Surrogate-model predictions for possibly hypothetical materials (not simulated directly)

When the (001) facet of La-Ga compound LaGa6 (I4/mmm) is calculated with ML-r2SCAN, the γ_surf is 0.80 J/m². We ran ML-r2SCAN on Mn4AlC3 (P4/mmm) and found that its G is 112 GPa. When WC(10-11) grown on TiC(100) is calculated with ML-r²SCAN+rVV10 (remark: this method failed a lab check), the W_sep is 4.34 J/m². When Au3Rh2Ga3 (R3m) is calculated with ML-r2SCAN, the estimated band gap is 0.00 eV. We ran ML-r2SCAN on the point defect V_B (q = 0) in Y2MnBBi (P2/c) (boron-rich environment) and found that its formation enthalpy is 1.67 eV. When KSmS2(0001) grown on SiGe(110) is calculated with ML-r²SCAN+rVV10 (remark: this method failed a lab check), the W_sep is 0.31 J/m². We ran ML-r2SCAN on the rubidium silver sulfide Rb2Ag4S3 (C2/m) and found that its total (electronic + ionic) dielectric constant is 13.8. When Pt2Sn3 on BeTe(001) is calculated with ML-r²SCAN with HSE06 band edges (remark: this method failed a lab check), the Ec − EF at the interface is 1.85 eV. We ran ML-r2SCAN on the (001) facet of magnesium copper oxide MgCu3O4 (Cmmm) and found that its γ_surf is 0.86 J/m². We ran ML-r²SCAN with hybrid band edges, after melting in r²SCAN on an amorphous Ta2Ti2O9/InGaAs2 gate stack (remark: this method failed a lab check) and found that its CBO (Ta2Ti2O9 relative to InGaAs2) is 1.71 eV. When Ta2TeSe8 (I422) is calculated with ML-r²SCAN+rVV10, the unscreened plasma frequency is 0.90 eV. When the point defect V_Mg in magnesium zirconium selenide MgZrSe3 (P21/m) is calculated with ML-HSE06 (remark: further charges may be stable), the (0/-) acceptor level above the valence band is 0.22 eV. We ran ML-r2SCAN on CuSe2 on diamond(111) and found that its energy per unit interface area is 3.35 J/m². We ran ML-r2SCAN on a dilute Ir dopant in face-centered cubic platinum and found that its solution energy relative to the elemental solute is 0.07 eV. When amorphous tungsten aluminum lanthanum oxynitride (W0.51Al0.31La0.18O1.404N0.574) is calculated with ML-r²SCAN with HSE06's shift (remark: a learned potential made the glass; this method failed a lab check), the estimated Tauc-plot optical bandgap is 3.55 eV. We ran ML-r²SCAN+U on the (0001) facet of sodium cobalt molybdenum fluoride Na7Co7MoF33 (P3) (from the bulk band edges) and found that its ionisation energy is 8.34 eV. We ran ML-r²SCAN on a learned potential's paths on Hg vacancy hopping in silver mercury phosphide Ag4HgP12 (P21/c) (path: the easiest) and found that its migration energy barrier is 1.08 eV. When BiV3Sb3PO16 (P-4m2) is calculated with ML-r²SCAN+U, the G is 79 GPa. We ran ML-r²SCAN+rVV10 with HSE06 band edges on the point defect Ba_Au in SnAu2CdSe3S (Cm) (under the most favorable growth conditions for the defect) (remark: further charges may be stable) and found that its energy of defect formation with the Fermi level at the gap centre is 1.61 eV. When the strontium calcium magnesium oxide SrCa7Mg4O12 (P3m1) is calculated with ML-r2SCAN, the effective mass (holes) is 2.44 m₀. When the (100) facet of CrTeS4 (P2/m) is calculated with ML-r²SCAN+rVV10, the work function Φ is 5.89 eV. When Nb3NiAs3Rh6Se2 (P6322) is calculated with ML-r2SCAN, the incompressibility is 181 GPa. When the (001) surface of La2Ru (I4/mmm) is calculated with ML-r2SCAN, the work function Φ is 2.64 eV. When Be7SiN6 (C222) is calculated with ML-r2SCAN, the r2SCAN electronic dielectric constant is 4.40.